Machine-learning estimates for materials that may not exist (not calculations):

With ML-HSE06 hybrid DFT, we obtain for Ni3Pt5S8 (P-4) an estimated bandgap of 1.2 eV. With ML-HSE06 hybrid DFT, we obtain for trigonal Ba₂Ga₂O₅ (No. 147) an estimated bandgap of 4.5 eV. Calculations on tetragonal AlAs₄Ga₃S₄Zn₄ (No. 119) with ML-HSE06 hybrid DFT yield an estimated bandgap of 1.9 eV. Calculations on triclinic Br₁₀CsLiYb₂ (No. 1) with ML-HSE06 hybrid DFT yield an estimated bandgap of 1.4 eV. Calculations on monoclinic B₃NiO₄Sc₃ (No. 15) with ML-HSE06 hybrid DFT yield an estimated bandgap of 0.0 eV. With ML-HSE06 hybrid DFT, we obtain for orthorhombic Cu₂O₃ (dicopper trioxide) (No. 43) an estimated bandgap of 1.5 eV. Calculations on triclinic Ag₁₀Cs₅Fr₅S₄Te₆ (No. 1) with ML-HSE06 hybrid DFT yield an estimated bandgap of 2.3 eV. Calculations on orthorhombic Au₉Ga₃Lu₅Sc₆Sn₃ (No. 63) with ML-HSE06 hybrid DFT yield an estimated bandgap of 0.0 eV. Calculations on Ca5Si2Ge4Pd6 (P4mm) with ML-HSE06 hybrid DFT yield an estimated bandgap of 0.0 eV. Calculations on monoclinic Cs₂Cu₂SeTe₇ (No. 4) with ML-HSE06 hybrid DFT yield an estimated bandgap of 1.2 eV. Calculations on Na5MgBiSb2O11 (P63mc) with ML-HSE06 hybrid DFT yield an estimated bandgap of 3.2 eV. With ML-HSE06 hybrid DFT, we obtain for monoclinic AcNa₃Sc₂Te₆ (No. 12) an estimated bandgap of 1.7 eV. With ML-HSE06+D3, we obtain for trigonal Al₁₅N₁₆P (No. 164) an estimated bandgap of 1.7 eV. Calculations on orthorhombic H₂NpPaS₂Se (No. 71) with ML-HSE06 hybrid DFT yield an estimated bandgap of 1.0 eV. With ML-HSE06 hybrid DFT, we obtain for rhombohedral Al₂Br₃I₉Na₂Ni₂ (No. 146) an estimated bandgap of 2.8 eV. Calculations on monoclinic Bi₄In₇S₁₈Tl (No. 6) with ML-HSE06+D3 yield an estimated bandgap of 2.0 eV. With ML-HSE06 hybrid DFT, we obtain for rhombohedral Dy₂O₆SrZr (No. 148) (remark: 4f levels left out) an estimated bandgap of 5.9 eV. With ML-HSE06 hybrid DFT, we obtain for orthorhombic AgInIr₄S₈ (No. 65) an estimated bandgap of 1.2 eV. Calculations on monoclinic DyH₆O₆P₃ (No. 12) with ML-HSE06 hybrid DFT (remark: 4f levels left out) yield an estimated bandgap of 7.0 eV. With ML-HSE06 hybrid DFT, we obtain for tetragonal O₈PVY₂ (No. 119) an estimated bandgap of 4.8 eV. With ML-HSE06 hybrid DFT, we obtain for orthorhombic GeMnO₄ (No. 47) an estimated bandgap of 2.2 eV. With ML-HSE06 hybrid DFT, we obtain for trigonal ORe₃W (No. 164) an estimated bandgap of 0.0 eV. With ML-DD-RSH-CAM with spin-orbit coupling, we obtain for orthorhombic Se₄UY (No. 62) an estimated bandgap of 0.8 eV. Calculations on triclinic CrLiMnO₁₄P₄ (No. 1) with ML-HSE06 hybrid DFT yield an estimated bandgap of 2.2 eV. Calculations on monoclinic Sc₂SrTe₄ (No. 10) with ML-evGW0 yield an estimated bandgap of 1.5 eV. With ML-HSE06 hybrid DFT, we obtain for tetragonal AlCo₂F₁₂GeLi₂ (No. 102) an estimated bandgap of 4.5 eV. Calculations on orthorhombic CaCuHO₅V (No. 19) with ML-HSE06 hybrid DFT yield an estimated bandgap of 3.7 eV. Calculations on trigonal CeCl₆RbTl (No. 163) with ML-HSE06 hybrid DFT yield an estimated bandgap of 2.3 eV. With ML-DD-r2SCANH with spin-orbit coupling, we obtain for orthorhombic Br₄Li₂Mg (No. 65) an estimated bandgap of 7.3 eV. With ML-HSE06 hybrid DFT, we obtain for rhombohedral CsF₈TlY₂ (No. 148) an estimated bandgap of 6.3 eV. With ML-HSE06 hybrid DFT, we obtain for monoclinic AuF₆Na₃ (No. 14) an estimated bandgap of 4.3 eV. With ML-HSE06 hybrid DFT, we obtain for orthorhombic AlCsCuHgS₄ (No. 24) an estimated bandgap of 0.7 eV.